Values estimated by a neural network (not simulated directly)

ML-DFT (r2SCAN) run on orthorhombic PtRh₃Sr₄ (Pmm2) finished: shear modulus = 23.1 GPa
ML-DFT (r2SCAN) run on trigonal BiSb₂Se₂Y₄ (P3̄1m) finished: shear modulus = 36.7 GPa
ML-DFT (r2SCAN) run on cubic AcPt₂ (Fd3̄m) finished: shear modulus = 52 GPa
ML-DFT (r2SCAN) run on orthorhombic BNi₂O₆Ti (Pnma) finished: shear modulus = 91 GPa
ML-r2SCAN+rVV10 run on triclinic C₂₂H₂₄S₂ (P1̄) finished: shear modulus = 5.0 GPa
ML-DFT (r2SCAN) run on orthorhombic As₃Ba₃In (Pnma) finished: shear modulus = 19.2 GPa
ML-r2SCAN+U run on orthorhombic Li₂O₃V (Cmcm) finished: shear modulus = 53 GPa
ML-r2SCAN+rVV10 run on triclinic As₃InPd₃ (P1) finished: shear modulus = 29.4 GPa
ML-DFT (r2SCAN) run on rhombohedral magnesium tellurite (R3̄) finished: shear modulus = 21.1 GPa
ML-DFT (r2SCAN) run on orthorhombic Au₆CaKSr (Pmma) finished: shear modulus = 18.2 GPa
ML-DFT (r2SCAN) run on Sr4YAl25Zn2 (P-42m) finished: shear modulus = 36.6 GPa
ML-DFT (r2SCAN) run on tetragonal NiPt₂Zn (P4/mmm) finished: shear modulus = 83 GPa
ML-r2SCAN+U+rVV10 run on K2Cu3(SeO3)4 (P-1) finished: shear modulus = 18.3 GPa
ML-r2SCAN+U run on MnMo31O48 (R3) finished: shear modulus = 61 GPa
ML-DFT (r2SCAN) run on monoclinic Ca₂Ga₂Mg₃ (C2/m) finished: shear modulus = 23.7 GPa
ML-DFT (LDA) run on ScVOs2 (Fm-3m) finished: shear modulus = 128 GPa